A fitted model's guesses for materials that may not exist (not simulated directly):

a-Y–Hf–O–N (23.4 at.% Y, 15.6 at.% Hf, 50 at.% O and 11 at.% N); ML-r2SCAN+rVV10 (remark: a learned potential made the glass); formation energy -3.4 eV atom⁻¹
ZnPdBi (space group F-43m); ML-r2SCAN+rVV10; bulk modulus B0 97 GPa
Ra3In2P4 (space group C2/c); ML-r2SCAN+rVV10; hole effective mass 0.6 m_0
a-GeSiTeSe (atomic ratio Ge:Si:Te:Se = 27:6:40:27); ML-DFT (r2SCAN) (remark: a learned potential made the glass); ε(0) 16
amorphous La41Si30Y29 oxynitride with 19% N; ML-DFT (r2SCAN) (remark: a learned potential made the glass); predicted bandgap energy with band tails included 3.3 eV
a-GeAsSe (atomic ratio Ge:As:Se = 43:18:39); ML-hybrid DFT (HSE06) (remark: a learned potential made the glass); predicted electronic band gap ignoring tail states 1.7 eV
SrSnO3 (space group I4/mcm), Mn_Sn, optimal growth conditions for forming the defect; ML-r2SCAN with HSE06 band edges (remark: further charges may be stable); formation energy ΔEf with the Fermi level at the center of the bandgap 0.4 eV
Bi(0001)/Ti-terminated Ti5Si3(10−11) (Mn5Si3 type); ML-r2SCAN+rVV10 (remark: this method failed a lab check); separation work 1.8 J/m^2